Machine-learning estimates, not calculations

ML-estimated r2SCAN+rVV10 run on YZn (110) (Pm-3m)/ZrO2 (100) (Pca21) junction (remark: this method failed a lab check: work of separation) finished: work of separation W_sep = 1.69 J/m2
ML-estimated r2SCAN+rVV10 run on Cu2SnTe3 (010) (Imm2)/SrZnO2 (001) (Pnma) junction (remark: this method failed a lab check: work of separation) finished: work of separation W_sep = 0.99 J/m2